amorphous B47Mo31Si22 oxide by ML-r2SCAN+rVV10 (remark: a learned potential made the glass) -> mean bond length ⟨d⟩ 1.648 Å